Learned estimates of DFT results for real and hypothetical materials

Calculations on the Cr–Ge antisite pair in tetragonal Y6CrGe (P4/mmm, No. 123) (charge: 0) with ML-r2SCAN meta-GGA yield an energy to exchange two nearby atoms of 0.64 eV.
Calculations on the Al–Si antisite pair in orthorhombic Ir3Al2Si4 (Cmcm, No. 63) (charge: 0) with ML-r2SCAN meta-GGA yield an energy to exchange two nearby atoms of 0.07 eV.
With ML-r2SCAN+U, we obtain for the Ir–V antisite pair in cubic IrV2O4 (Fd-3m, No. 227) (charge: 0) an energy to exchange two nearby atoms of 1.19 eV.
Calculations on the Ta–Ti antisite pair in orthorhombic Ti2Ta2O9 (Cmmm, No. 65) (charge: 0) with ML-r2SCAN meta-GGA yield an energy to exchange two nearby atoms of 0.05 eV.
With ML-r2SCAN meta-GGA, we obtain for Sr and Ga on each other's sites in SrZnGa2S5 (P212121) (charge: 0) an energy to exchange two nearby atoms of 2.97 eV.
With ML-r2SCAN meta-GGA, we obtain for the Ga–Ti antisite pair in hexagonal Ti3GaC2 (P63/mmc, No. 194) (charge: 0) an energy to exchange two nearby atoms of 4.54 eV.
Calculations on the Co–Al antisite pair in tetragonal NbCo9Al2 (P4/mmm, No. 123) (charge: 0) with ML-r2SCAN meta-GGA yield an energy to exchange two nearby atoms of -0.08 eV.
Calculations on the Ag–Cd antisite pair in tetragonal AgCd2AlTe4 (I-42m, No. 121) (charge: 0) with ML-r2SCAN+rVV10 yield an energy to exchange two nearby atoms of 0.24 eV.
With ML-r2SCAN meta-GGA, we obtain for the Y–B antisite pair in monoclinic YB3O6 (yttrium metaborate) (C2/c, No. 15) (charge: 0) an energy to exchange two nearby atoms of 4.50 eV.
With ML-r2SCAN meta-GGA, we obtain for Br and C on each other's sites in C6H7BrO4 (P-1) (charge: 0) an energy to exchange two nearby atoms of 3.31 eV.
Calculations on the Mg–Si antisite pair in orthorhombic Zr3MgSi3 (Pnma, No. 62) (charge: 0) with ML-r2SCAN meta-GGA yield an energy to exchange two nearby atoms of 2.19 eV.
With ML-r2SCAN meta-GGA, we obtain for Fe and Th on each other's sites in Th2Fe17C (C2/m) (charge: 0) an energy to exchange two nearby atoms of 3.04 eV.